Estimates for ideal, clean interfaces

BN(110) [F-43m] on a PdS(101) [P4_2/m] substrate | ML-estimated r2SCAN+rVV10 | work of separation 0.98 J/m²
P63/mmc Mg(0001) on P63/mmc ZrNi3(10-10) | ML-estimated r2SCAN+rVV10 | work of separation 2.98 J/m²
Rh2P(111) [Fm-3m] on a HfSiO4(100) [I4_1/amd] substrate | ML-estimated r2SCAN+rVV10 (remark: this method failed a lab check: work of separation) | work of separation 0.81 J/m²
Cr2AlC(10-10) [P6_3/mmc] on an AuSn(10-10) [P6_3/mmc] substrate | ML-estimated r2SCAN+rVV10 | work of separation 1.4 J/m²
SrSn(010) [Cmcm] on a Ca2V2O7(001) [P-1] substrate | ML-estimated r2SCAN+rVV10 (remark: this method failed a lab check: work of separation) | work of separation 1.19 J/m²
ZnCN2(110) [I-42d] on a KMgF3(110) [Pm-3m] substrate | ML-estimated r2SCAN+rVV10 | work of separation 0.56 J/m²
Pm-3m LuMg(111) on Fd-3m TiW(110) [bcc (110)] | ML-estimated r2SCAN+rVV10 | work of separation 2.62 J/m²
Gd3BiO3(100) [C2/m] on a ZrOS(110) [P2_13] substrate | ML-estimated r2SCAN+rVV10 | work of separation 1.65 J/m²
Tc(10-10) [P6_3/mmc] on a Sr3SnO(100) [Pm-3m] substrate | ML-estimated r2SCAN+rVV10 | work of separation 2.12 J/m²
P63/mmc Er(0001) on P-3m1 Pr2O2S(01-11) | ML-estimated r2SCAN+rVV10 (remark: this method failed a lab check: work of separation) | work of separation 1.44 J/m²
Pm-3m HfRu(100) on Cmcm AgCuS(100) | ML-estimated r2SCAN+rVV10 (remark: this method failed a lab check: work of separation) | work of separation 2.98 J/m²
Nb2B3(010) [Cmcm] on a V3Si(110) [Pm-3n] substrate | ML-estimated r2SCAN+rVV10 | work of separation 4.76 J/m²
Y4C5(110) [Pbam] on a ZnSiO3(110) [C2/c] substrate | ML-estimated r2SCAN+rVV10 (remark: this method failed a lab check: work of separation) | work of separation 1.86 J/m²
Zn(0001) on Sr-ended SrZrO3(101) (orthorhombic perovskite structure) | ML-estimated r2SCAN+rVV10 (remark: this method failed a lab check: a work of adhesion's change between two substrates) | work of separation 0.89 J/m²
Mg(0001)/scheelite-type PbWO4(101) stack | ML-estimated r2SCAN+rVV10 (remark: this method failed a lab check: a work of adhesion's change between two substrates) | work of separation 0.55 J/m²
ScAlO3(001) [Pnma] on a CdS(110) [F-43m] substrate | ML-estimated r2SCAN+rVV10 | work of separation 0.77 J/m²
Os(0001)/Sr-terminated cubic perovskite-type SrMoO3(001) stack | ML-estimated r2SCAN+rVV10 (remark: this method has passed no lab check, and failed one on pairs that react) | work of separation 1.44 J/m²
MoO2(101) [P4_2/mnm] on a Re(0001) [P6_3/mmc] substrate | ML-estimated r2SCAN+rVV10 | work of separation 3.04 J/m²
Nb(110)/monoclinic tungsten trioxide-type WO3(010) stack | ML-estimated r2SCAN+rVV10 (remark: this method failed a lab check: a work of adhesion's change between two substrates) | work of separation 2.61 J/m²
Be(0001) [P6_3/mmc] on a Li2CeP2(10-11) [P-3m1] substrate | ML-estimated r2SCAN+rVV10 (remark: this method failed a lab check: work of separation) | work of separation 1.33 J/m²
ThP(100) [Fm-3m] on a ZrW2(100) [Fd-3m] substrate | ML-estimated r2SCAN+rVV10 | work of separation 2.88 J/m²
Ti3AlN(110) [Pm-3m] on a Bi2In4S9(001) [P2_1/m] substrate | ML-estimated r2SCAN+rVV10 (remark: this method failed a lab check: work of separation) | work of separation 3.39 J/m²
I4/mmm Hf3Te2(001) on Pm-3m Cu3Au(110) | ML-estimated r2SCAN+rVV10 | work of separation 1.04 J/m²
Nb3Ge(100) [Pm-3n] on a Nb2B3(010) [Cmcm] substrate | ML-estimated r2SCAN+rVV10 | work of separation 4.3 J/m²